Surrogate-model predictions

formula & symmetry & case & functional & remark & result \\
\hline
SiGe, ordered as zinc blende (the real alloy is random) & - & nearest-neighbor pair of a Cu_i interstitial and Pd on the Si site & ML-estimated HSE06 & - & charge-conserving binding energy for Pd_Si(-2) + Cu_i(+1) → Pd_Si–Cu_i(-1) 1.05 eV \\
polar orthorhombic HfO2 & - & nearest-neighbour configuration of the Cr_i defect and the Hf monovacancy & surrogate HSE06 & shallow levels aren't counted & -3/-4 transition level relative to the CBM (downward) 1.01 eV \\
HfZrO4 & Pc & interstitial O and N substituting for O on neighbouring sites, an ordered alloy & surrogate HSE06 & - & pair binding energy (N_O(+3) + O_i(0) → N_O–O_i(+3)) 2.44 eV \\
wurtzite AlN & - & As_N-V_N pair & surrogate HSE06 & shallow levels aren't counted & thermodynamic 0/-1 level above the valence band 4.46 eV \\
4H-SiC & P63mc & Mg-on-Si substitution directly beside one S atom in place of a host C atom & ML-predicted HSE06 & - & Fermi-level-dependent binding energy at mid-gap 2.67 eV \\
zinc-blende GaAs & F-43m & Si on Ga's site next to Y on Ga's site & surrogate HSE06 & - & binding energy (positive if they attract) (between neutral defects) 0.08 eV \\
zinc-blende AlAs & - & C on Al's site next to interstitial Li & estimated HSE06 & - & pair binding energy at total charge 0 0.94 eV \\
ceria (CeO2) & Fm-3m & interstitial C next to interstitial Cu & surrogate HSE06 & shallow levels aren't counted & +3/+1 ionization level above the VBM 2.41 eV \\
Ge-I & - & Ga in place of one Ge atom paired with Te on the Ge site & surrogate HSE06 & - & binding energy (positive if they attract) (Ga_Ge(-1) + Te_Ge(+2) → Ga_Ge–Te_Ge(+1)) 0.83 eV \\
α-CaF2 & - & nearest-neighbor pair of Si on the Ca site and a Ga_Ca substitution & estimated HSE06 & - & binding energy for E_F pinned at the conduction band's bottom 0.77 eV \\
bixbyite In2O3 & Ia-3 & substitutional S on the O sublattice paired with Sn at an In site & ML-estimated HSE06 & - & reaction energy gain for S_O(+4) + Sn_In(+1) → S_O–Sn_In(+5) -1.43 eV \\
zinc-blende InP & - & one Mg atom in place of a host In atom next to one Ge atom in place of a host In atom & surrogate HSE06 & - & neutral binding energy 1.64 eV \\